Surrogate-model predictions

{"formula": "SrTiO3", "case": "interstitial Zn atoms, q = 0, tetragonal", "xc": "ML-estimated r2SCAN", "kinetic barrier to long-range diffusion [eV]": 1.15}